Approximate values: calculated results with some random noise added.

For reference, the approximate r²SCAN ΔE (substituting for P in InP atomic layer 2, relative to the main interface site) for Bi in place of As or P at the interface of In0.5Al0.5As on InP(001) (1.43×10¹⁴ per cm²) is about 0.01 eV.
With the approximate HSE06 functional, the energy of partitioning from GaAs into In0.5Ga0.5P for H as an interstitial at the interface of In0.5Ga0.5P on GaAs(001) (1.56×10¹⁴ per cm²) works out to -0.29 eV.
Approximate HSE06 binding energy of the complex (energy cost of separating the pair) for neutral pair from neutral constituents for a fluorine atom occupying an oxygen lattice site next to a zirconium atom occupying a lanthanum lattice site in hexagonal La2O3 (P-3m1) (remark: a level of F_O(0) may be missing; a level of Zr_La(0) may be missing): about -0.1 eV.
Going by approximate r²SCAN, the unrelaxed work of separation for crystalline Nb3Re on amorphous ZrO2 with 4.5 O/nm² between them (remark: a learned potential made the glass) should be about 3.5 J/m2.
Here the E_seg (relative to bulk AlAs) for the Si-for-Al or Si-for-Ga substitution at the heterointerface of AlAs on (001)-oriented GaAs (1.56×10¹⁴ atoms/cm²) is given by approximate r²SCAN as about 0.02 eV.
For reference, the approximate HSE06 migration barrier for 3D percolation for Au_i migration in bixbyite Sc2O3 (Ia-3, singly positive) is 1.4 eV.
For reference, the approximate r²SCAN energy of partitioning from GaN into In0.25Ga0.75N for the Mg-for-Ga or Mg-for-In substitution at the heterointerface of In0.25Ga0.75N on (0001)-oriented GaN (2.85×10¹⁴ atoms/cm²) is about -0.14 eV.
For the energy of the lowest-lying structure found with net charge -3 and pair distance 3.88 Å, referenced to the closest pair of a carbon atom occupying an oxygen lattice site next to a gallium atom occupying a zirconium lattice site in monoclinic ZrO2, approximate r²SCAN yields about 0.49 eV.
With the approximate r²SCAN functional, the energy of the lowest-lying structure found with net charge 0 and pair distance 3.73 Å, referenced to the closest pair for a carbon atom occupying an oxygen lattice site next to a tungsten atom occupying a hafnium lattice site in baddeleyite-type HfO2 (remark: C_O–W_Hf can rearrange into a lower defect) works out to 3.86 eV.
Q: What is the approximate HSE06 binding energy of the complex (energy cost of separating the pair) for (C_O–Sc_Zr)³⁺ formed from C_O⁴⁺ + Sc_Zr⁻ for a carbon atom occupying an oxygen lattice site next to a scandium atom occupying a zirconium lattice site in baddeleyite (ZrO2) (remark: C_O–Sc_Zr(+3) has rearranged away from the named sites; the host may rearrange around C_O(+4))? A: about 1.5 eV.
Approximate r²SCAN puts the energy barrier for migration along [0 1 1] for N migration by the interstitial mechanism in Si (Fd-3m, diamond-cubic, charge +1) (remark: The lowest form's or the saddle's largest moves, in the smaller cell and then in HSE06, add up to over 0.8 Å, so HSE06's value is less sure) at about 1.1 eV.
Checked the approximate r²SCAN barrier to migration along the (0 0 1) plane for B_i migration in wurtzite BeO (P6_3mc, singly negative) and got about 0.77 eV.
For a lithium atom occupying a zinc lattice site next to a zinc vacancy in InGaZnO4 (P2/m, alloy with ordered site occupancy) (remark: the host may rearrange around Li_Zn–v_Zn(0)), approximate r²SCAN gives the ε(0/2-) − Ev as about 0.64 eV.
